Surrogate-model predictions

estimated r²SCAN+rVV10 predicts that cubic TaC (100) with a monoclinic TaAs2 (10-1) overlayer has a separation work of 1.1 J m⁻². estimated r²SCAN+rVV10 predicts that monoclinic Ba3As14 (010) with an orthorhombic Ba2ZnAs2 (010) overlayer has a separation work of 0.4 J m⁻². estimated r²SCAN+rVV10 gives monoclinic LuNbO4 (110) with a rhombohedral RbLaSe2 (10-14) overlayer a separation work of 0.8 J m⁻². estimated r²SCAN+rVV10 predicts that pyrochlore Bi2Ru2O7 (100) with a cubic ScS (100) overlayer has a separation work of 2.4 J m⁻². estimated r²SCAN+rVV10 predicts that cubic Ge (111) with a bcc Cs (110) overlayer (remark: this method failed a lab check: work of separation) has a separation work of 1 J m⁻². estimated r²SCAN+rVV10 predicts that cubic CaSe (100) with a tetragonal TiAl3 (001) overlayer (remark: this method failed a lab check: work of separation) has a separation work of 0.8 J m⁻². estimated r²SCAN+rVV10 predicts that cubic CdTe (110) with a pyrite-type CuS2 (110) overlayer (remark: this method failed a lab check: work of separation) has a separation work of 0.3 J m⁻². estimated r²SCAN+rVV10 gives I41md NbP(101) on Pm-3m FeNi3(110) a separation work of 4 J m⁻². estimated r²SCAN+rVV10 predicts that R-3m CuInO2(11-20) on P-62m SrAs(10-10) has a separation work of 1.6 J m⁻². estimated r²SCAN+rVV10 predicts that C15 ZrW2 (111) with a fcc Pb (111) overlayer has a separation work of 3 J m⁻². estimated r²SCAN+rVV10 predicts that hexagonal TiB2 (0001) with a cubic MgPd (100) overlayer has a separation work of 4.5 J m⁻². estimated r²SCAN+rVV10 predicts that tetragonal Ta4N5 (100) with a tetragonal TaTe4 (100) overlayer has a separation work of 1.4 J m⁻². estimated r²SCAN+rVV10 gives Pm-3m Cu3Au(111) on Pm-3m YbIn(100) a separation work of 2.5 J m⁻². estimated r²SCAN+rVV10 gives monoclinic SrGa4O7 (100) with a trigonal Ag2F (10-10) overlayer (remark: this method failed a lab check: work of separation) a separation work of 1.4 J m⁻². estimated r²SCAN+rVV10 predicts that orthorhombic Y3TaO7 (100) with a TiSi2 (021) [Cmcm] overlayer (remark: this method failed a lab check: work of separation) has a separation work of 1.3 J m⁻². estimated r²SCAN+rVV10 predicts that rhombohedral MnTiO3 (01-12) with an orthorhombic Ta3N5 (001) overlayer has a separation work of 1.8 J m⁻². estimated r²SCAN+rVV10 predicts that Cmcm Hf3AlN(001) on Pm-3m ScPt(110) has a separation work of 2.8 J m⁻². estimated r²SCAN+rVV10 predicts that tetragonal Cu2CdSnS4 (001) with an orthorhombic YGe3 (010) overlayer (remark: this method failed a lab check: work of separation) has a separation work of 2.2 J m⁻². estimated r²SCAN+rVV10 predicts that I4/m Ti5Se4(100) on Cmcm CaSO4(001) (remark: this method failed a lab check: work of separation) has a separation work of 0.3 J m⁻². estimated r²SCAN+rVV10 gives hexagonal YGa2 (11-20) with a bcc Ta (110) overlayer a separation work of 3.4 J m⁻². estimated r²SCAN+rVV10 gives perovskite YScO3 (100) with a cubic FeCo (110) overlayer (remark: this method failed a lab check: work of separation) a separation work of 1.6 J m⁻². estimated r²SCAN+rVV10 gives hexagonal NbSi2 (10-11) with a cubic TbHg (111) overlayer a separation work of 2.9 J m⁻². estimated r²SCAN+rVV10 gives Fd-3m LaRu2(110) on Fm-3m CoSi2(110) a separation work of 4.1 J m⁻². estimated r²SCAN+rVV10 predicts that rhombohedral KSmS2 (0001) with an orthorhombic PdGe (101) overlayer (remark: this method failed a lab check: work of separation) has a separation work of 0.3 J m⁻².